Task: estimate the ML-r²SCAN result for the Yb/α-Ga2O3(0001) metal-semiconductor junction.
Answer: interface energy per unit area -6.6 J m⁻²

Task: estimate the ML-r²SCAN result for the ZrRu/AlAs(110) metal-semiconductor junction.
Answer: interface energy per unit area 0.9 J m⁻²

Q: What does ML-r²SCAN give for the TiB2/BAs(110) metal-semiconductor junction?
A: The interface energy per unit area is 2.4 J m⁻².

Q: What does ML-r²SCAN give for ZrCr2 on CdTe(110)?
A: The interface energy per unit area is 0.5 J m⁻².

Q: What does ML-r²SCAN give for the ErPt3/SiGe(110) metal-semiconductor junction?
A: The interface energy per unit area is -0.2 J m⁻².

Q: What does ML-r²SCAN give for NbC on AlN(10-10)?
A: The interface energy per unit area is 2.3 J m⁻².

Q: What does ML-r²SCAN give for the PtPb4/In2AsP(001) metal-semiconductor junction?
A: The interface energy per unit area is 0.6 J m⁻².

Q: What does ML-r²SCAN give for the Hf2Pd/InGaP2(001) metal-semiconductor junction?
A: The interface energy per unit area is -0.2 J m⁻².

Q: What does ML-r²SCAN give for Mg on BAs(001)?
A: The interface energy per unit area is -0.1 J m⁻².

Q: What does ML-r²SCAN give for the GdB6/SiGe(100) metal-semiconductor junction?
A: The interface energy per unit area is 1.2 J m⁻².

Task: estimate the ML-r²SCAN result for the Sc3RuC4/SiGe(110) metal-semiconductor junction.
Answer: interface energy per unit area 0.1 J m⁻²

Task: estimate the ML-r²SCAN result for Pd5B2 on 4H-SiC(0001).
Answer: interface energy per unit area 1.3 J m⁻²

Q: What does ML-r²SCAN give for the La5Si3/3C-SiC(100) metal-semiconductor junction?
A: The interface energy per unit area is 1.5 J m⁻².

Task: estimate the ML-r²SCAN result for the YGe/4H-SiC(0001) metal-semiconductor junction.
Answer: interface energy per unit area 1.9 J m⁻²

Q: What does ML-r²SCAN give for the HfC/SiGe(100) metal-semiconductor junction?
A: The interface energy per unit area is 1.3 J m⁻².

Task: estimate the ML-r²SCAN result for the TiNiGa/SiGe(100) metal-semiconductor junction.
Answer: interface energy per unit area 0.7 J m⁻²

Task: estimate the ML-r²SCAN result for the Pd3P/Si(111) metal-semiconductor junction, with Ge segregation.
Answer: interface energy per unit area 0.0 J m⁻²

Q: What does ML-r²SCAN give for the ErGa2/AlGaAs2(001) metal-semiconductor junction?
A: The interface energy per unit area is 0.2 J m⁻².

Task: estimate the ML-r²SCAN result for the Y5Sn3/ZnS(001) metal-semiconductor junction.
Answer: interface energy per unit area -1.4 J m⁻²

Q: What does ML-r²SCAN give for the TiH2/InAlP2(110) metal-semiconductor junction?
A: The interface energy per unit area is 0.8 J m⁻².

Q: What does ML-r²SCAN give for Ca on AlGaN2(000-1)?
A: The interface energy per unit area is -0.1 J m⁻².

Q: What does ML-r²SCAN give for the TaMoN/BeTe(110) metal-semiconductor junction?
A: The interface energy per unit area is 0.4 J m⁻².

Task: estimate the ML-r²SCAN result for the AuCu/AlAs(001) metal-semiconductor junction.
Answer: interface energy per unit area 0.7 J m⁻²

Task: estimate the ML-r²SCAN result for Lu5Si3 on c-BN(110).
Answer: interface energy per unit area 2.7 J m⁻²

Task: estimate the ML-r²SCAN result for the NbPtSi/AlN(0001) metal-semiconductor junction.
Answer: interface energy per unit area 2.5 J m⁻²

Q: What does ML-r²SCAN give for the LaSi2/O-terminated diamond(100) metal-semiconductor junction?
A: The interface energy per unit area is -4.2 J m⁻².

Q: What does ML-r²SCAN give for the Pd2Si/InAlP2(110) metal-semiconductor junction?
A: The interface energy per unit area is 0.9 J m⁻².

Q: What does ML-r²SCAN give for the V3Pt/InGaAs2(110) metal-semiconductor junction?
A: The interface energy per unit area is 1.0 J m⁻².

Q: What does ML-r²SCAN give for the TaN/GaN(0001) metal-semiconductor junction?
A: The interface energy per unit area is -1.0 J m⁻².

Q: What does ML-r²SCAN give for the Hf2Pd/ZnO(000-1) metal-semiconductor junction?
A: The interface energy per unit area is -4.6 J m⁻².

Task: estimate the ML-r²SCAN result for the RhGe/InGaP2(001) metal-semiconductor junction.
Answer: interface energy per unit area 0.8 J m⁻²

Task: estimate the ML-r²SCAN result for the MnSi/ZnO(0001) metal-semiconductor junction.
Answer: interface energy per unit area 1.5 J m⁻²